Estimated by a model fitted to DFT

{"formula": "Fe(110) bonded to TiO2(001) (anatase structure)", "xc": "estimated r2SCAN+rVV10", "remark": "this method failed a lab check: a work of adhesion's change between two substrates", "ideal work of separation [J/m²]": 1.93}
{"formula": "413 MAX phase AlTi4N3(0001)/tetragonal CuGaS2(101)", "xc": "estimated r2SCAN+rVV10", "remark": "this method failed a lab check: work of separation", "ideal work of separation [J/m²]": 3.23}
{"formula": "cubic ScS(100)/cubic AcH2(111)", "xc": "estimated r2SCAN+rVV10", "ideal work of separation [J/m²]": 0.98}
{"formula": "D03 LaMg3(110)/cubic SrO(100)", "xc": "estimated r2SCAN+rVV10", "remark": "this method failed a lab check: work of separation", "ideal work of separation [J/m²]": 0.77}
{"formula": "P42/mnm CoGa3(111) on Im-3m Cr(100)", "xc": "estimated r2SCAN+rVV10", "ideal work of separation [J/m²]": 2.98}
{"formula": "Al3Sc(111) bonded to SnO2(110) (rutile type)", "xc": "estimated r2SCAN+rVV10", "remark": "this method failed a lab check: a work of adhesion's change between two substrates", "ideal work of separation [J/m²]": 2.24}
{"formula": "La(001) bonded to LaScO3(100) (orthorhombic perovskite type)", "xc": "estimated r2SCAN+rVV10", "remark": "this method failed a lab check: a work of adhesion's change between two substrates", "ideal work of separation [J/m²]": 1.37}
{"formula": "hexagonal YGa2(11-20)/cubic K2SnCl6(111)", "xc": "estimated r2SCAN+rVV10", "remark": "this method failed a lab check: work of separation", "ideal work of separation [J/m²]": 1.06}
{"formula": "A15 Nb3Te(110)/orthorhombic PtGe2(110)", "xc": "estimated r2SCAN+rVV10", "ideal work of separation [J/m²]": 4.18}
{"formula": "rhombohedral ZnTiO3(0001)/B3 AlSb(111)A", "xc": "estimated r2SCAN+rVV10", "ideal work of separation [J/m²]": 1.41}
{"formula": "trigonal SrMg2Bi2(0001)/rhombohedral CaCO3(0001)", "xc": "estimated r2SCAN+rVV10", "ideal work of separation [J/m²]": 0.84}
{"formula": "Fm-3m DyH2(111) on Pnma YF3(111)", "xc": "estimated r2SCAN+rVV10", "remark": "this method failed a lab check: work of separation", "ideal work of separation [J/m²]": 1.06}
{"formula": "Pm-3m TbHg(100) on Pm-3m Sr3SnO(100)", "xc": "estimated r2SCAN+rVV10", "ideal work of separation [J/m²]": 1.88}
{"formula": "L12 Ni3Si(110)/rhombohedral double perovskite Ba2BiSbO6(11-20)", "xc": "estimated r2SCAN+rVV10", "remark": "this method failed a lab check: work of separation", "ideal work of separation [J/m²]": 2.07}
{"formula": "Ir(001) bonded to B-terminated HfB2(0001) (aluminium diboride type)", "xc": "estimated r2SCAN+rVV10", "remark": "this method has passed no lab check, and failed one on pairs that react", "ideal work of separation [J/m²]": 5.4}
{"formula": "Ru(0001) bonded to N-terminated Ta2N(0001) (ε-Fe2N type)", "xc": "estimated r2SCAN+rVV10", "remark": "this method has passed no lab check, and failed one on pairs that react", "ideal work of separation [J/m²]": 2.92}